Calculated results with some random noise added

Within approximate HSE06, H(i) in the +1 charge state in AlN (P63mc) (wurtzite) is found to have a migration barrier (within the (0 0 1) plane) of 0.45 eV.
Within approximate HSE06, La at a Hf site beside C substituting for O in monoclinic HfO2 (P21/c) is found to have an energy of the +3/+2 transition below the conduction band bottom of 3.2 eV.
Within approximate HSE06, the first-neighbour pair formed by Be at an interstitial site and substitutional Li on the Ga site in wurtzite GaN (remark: Li_Ga–Be_i(0) can rearrange into a lower defect; Li_Ga–Be_i(0) is lower with its parts further apart; Li_Ga–Be_i can rearrange into a lower defect) is found to have a pair binding energy (Li_Ga(-2) + Be_i(+2) → Li_Ga–Be_i(0)) of 3.7 eV.